Machine-learning estimates, not calculations

ML-estimated r2SCAN+rVV10 predicts that tetragonal Ba2Nb5O9(001) deposited on tetragonal SnO2(110) (remark: this method failed a lab check: work of separation) has a work of separation W_sep of 1.85 J/m^2.
ML-estimated r2SCAN+rVV10 gives fluorite-type DyH2(110) deposited on monoclinic Nb2Se(001) a work of separation W_sep of 1.39 J/m^2.
ML-estimated r2SCAN+rVV10 predicts that scheelite-type CaZnF4(001) deposited on monoclinic AlGa3N4(010) [wurtzite (11-20)] has a work of separation W_sep of 2.3 J/m^2.
ML-estimated r2SCAN+rVV10 predicts that cubic RhSi(100) deposited on fcc Au(100) has a work of separation W_sep of 2.44 J/m^2.